| compound | space group | system | functional | remark | result |
|---|---|---|---|---|---|
| amorphous Bi52Sn48 oxide | - | - | ML-r2SCAN+rVV10 | a learned potential made the glass | E 72 GPa |
| B2 Ni2 Tb1 (103) surface | I4mm, no. 107 | - | ML-r2SCAN | - | vacuum work function 3.8 eV |
| Zr0.4Co0.31Ti0.29 metallic glass | - | - | ML-r2SCAN | a learned potential made the glass | formation energy per atom -0.1 eV/atom |
| Fe5 Ga1 Ni4 Sr4 Te3 | C2/c, no. 15 | - | ML-r2SCAN | - | shear modulus of elasticity 29 GPa |
| CaCO3 (10−14) covered by Ni (001) | - | - | ML-r2SCAN+rVV10 with HSE06 band edges | - | electron injection barrier 3.6 eV |
| O48 Sc11 V1 W12 | P2/m, no. 10 | - | ML-r2SCAN+U | - | effective mass of holes 7 m₀ |
| a-Al0.49Y0.3Si0.12La0.09O1.56 | - | - | ML-r2SCAN | a learned potential made the glass | formation energy per atom -3.4 eV/atom |
| Ca2 H2 Mg1 S2 | I4/mmm, no. 139 | - | ML-HSE06 | - | predicted Eg 3.6 eV |
| Ga1 P1 Pb1 | Imm2, no. 44 | - | ML-r2SCAN+rVV10, quasi-harmonic to first order | - | direction-averaged linear expansion coefficient αL(300 K) computed with the r2SCAN functional 11 ppm/K |
| amorphous Ta52Si26Ba22 oxide | - | - | ML-r2SCAN with HSE06's shift | a learned potential made the glass; this method failed a lab check | predicted Eg (Tauc) 5.0 eV |
| KBa3YZn2Ge3O14 | P21 | - | ML-r2SCAN | - | shear modulus of elasticity 31 GPa |
| BL RbRe2O4F7 | - | - | ML-r2SCAN+rVV10 | this method failed a lab check | separation work 0.29 J/m^2 |
| Pd2 Y7 Zn1 | Cmc21, no. 36 | - | ML-BEEF-vdW | - | enthalpy of formation -0.4 eV/atom |
| Ca1 Mn3 Se4 | Cmmm, no. 65 | - | ML-r2SCAN+rVV10 | - | average lattice thermal conductivity κL at 300 K without isotope scattering (Boltzmann transport equation, r2SCAN) 2.4 W m⁻¹ K⁻¹ |
| amorphous titanium silicon oxynitride (Ti0.5Si0.5O1.31N0.46) | - | - | ML-r2SCAN with HSE06's shift | a learned potential made the glass; this method failed a lab check | predicted Eg (Tauc) 3.6 eV |
| As1 Cd1 Cs1 | P63/mmc, no. 194 | - | ML-r2SCAN | - | predicted Eg 0.2 eV |
| B6 Ba7 O18 Zr1 | R-3, no. 148 | Nb incorporated on the Zr sublattice | ML-HSE06 | further charges may be stable | transition level ε(0/-1) measured from the VBM 4.0 eV |
| Fe9 Ir4 Mo1 Ti5 W3 | R3m, no. 160 | - | ML-r2SCAN | - | Drude plasma energy ħΩ_p 2.4 eV |
| Ga1 Ge2 Ni2 | P-3m1, no. 164 | - | ML-r2SCAN | - | predicted Eg 0.0 eV |
| LiMoNb2N4 | Pnn2 | (011) surface | ML-r2SCAN | - | surface energy per unit area 2.2 J/m^2 |
| Ga(010) on Ti-ended PbTiO3(100) (tetragonal perovskite structure) | - | - | ML-r2SCAN+rVV10 | this method failed a lab check | work of interfacial separation per unit area 0.8 J/m^2 |
| a-Te0.58La0.27Al0.15O1.79 | - | - | ML-HSE06 | a learned potential made the glass | predicted band gap Eg including band-tail states 3.9 eV |
| a-SiO2 with a Mo3La overlayer | - | - | ML-r2SCAN | a learned potential made the glass | W_sep (unrelaxed) 2.0 J/m^2 |
| orthorhombic MoO3 (100)/orthorhombic LaGaO3 (100) | - | - | ML-r2SCAN+rVV10 with HSE06 band edges | - | valence-band edge of MoO3 above that of LaGaO3 -1.7 eV |